| Compound | Space group | System | Theory | Result |
|---|---|---|---|---|
| Pd5ZnAs | P4/mmm | - | ML-DFT-r2SCAN | elastic constant (C13) 134 GPa |
| CeNi5Sn2Pt2 | Cmcm | - | ML-DFT-r2SCAN | largest spin moment within a sphere 0.63 μB |
| barium gold fluoride (Ba2AuF6) | Cmce | T = 300 K | ML-DFT-r2SCAN | median free path (heat carriers) 12.0 nm |
| Sc3CPO | P-3m1 | - | ML-DFT-r2SCAN | resistivity times mean free path along best axis 46.4 ×10⁻¹⁶ Ω m² |
| Mn6Ge2WN | Fm-3m | - | ML-DFT-r2SCAN | resistivity times mean free path 20.3 ×10⁻¹⁶ Ω m² |
| LaBiSb2 | P4/mmm | - | ML-r²SCAN+rVV10 | magnetic moment 0.000 μB/atom |
| Ta-Mn-Fe-Ni compound Ta5Mn3Fe4Ni | P4/mbm | - | ML-DFT-r2SCAN | daylight through a 10 nm film 15.3 % |
| Co2CrInSiAs | Pmn2_1 | - | ML-r²SCAN+rVV10 | size of the spin polarisation at Fermi level 0.5 % |
| Ta-Nb-Al compound Ta2NbAl | P4/mmm | - | ML-DFT-r2SCAN | interband ε2 (1.25 eV) 37.6 |
| K4GeS3N2H4 | P2_1/c | - | ML-r²SCAN shifted to the HSE06 gap | refractive index at 589 nm (along c) 1.88 |
| film of orthorhombic Ir2Si (001) on α-Pt2Si (101) | - | - | ML-r²SCAN+rVV10 | contact potential 0.03 eV |
| calcium dysprosium sulfide (CaDy2S4) | Cmcm | T = 300 K | ML-r²SCAN+rVV10 | tunnelling percent of conductivity 7.9 |
| lithium yttrium sulfide (LiYS2) | R-3m | - | ML-DFT-r2SCAN | r2SCAN gap without the coupling 2.39 eV |
| Au-In-Ga compound AuInGa | P4_2/mmc | - | ML-DFT-r2SCAN | reflectance (450 nm) 74.2 % |
| Mg-Mn compound Mg5Mn2 | C2/c | neutral vacant manganese site, Mn-rich growth conditions | ML-DFT-r2SCAN | change of net moment 3.69 μB |
| cesium bismuth titanium oxide (CsBiTiO4) | P2_1/c | - | ML-r²SCAN+rVV10 | density 5.52 g/cm³ |
| ruthenium scandium indium oxide (RuScIn2O6) | R3m | - | ML-r²SCAN+U | largest atomic moment 0.75 μB |
| francium gold bismuth oxide (Fr3AuBi2O6) | P-3m1 | - | ML-r²SCAN+SOC | valence spin splitting coefficient α 0.0000 eV Å |
| Ba8Ca2Al9Pd5 | C2/m | - | ML-DFT-r2SCAN | Poisson ratio 0.295 |
| barium tin phosphide (BaSn7P10) | P1 | - | ML-DFT-r2SCAN | largest shear thickness coupling k2 2.0 % |
| InTl2Nb2Rb2ClO8 | P2_1/m | - | ML-DFT-r2SCAN | estimated least direct gap slope with log volume 1.89 eV |
| SrSi2O5 | P-1 | - | ML-DFT-r2SCAN | highest polar longitudinal frequency 1130 cm-1 |
| Sc2Ti3Zn2 | R3m | - | ML-DFT-r2SCAN | absorption of a small sphere in water (700 to 1350 nm) 4.50 μm²/μm³ |
| barium zirconium hafnium arsenide (Ba3Zr2HfAs6) | C2/m | - | ML-r²SCAN+rVV10 | states at Fermi level with spin-orbit coupling 0.115 per eV per atom |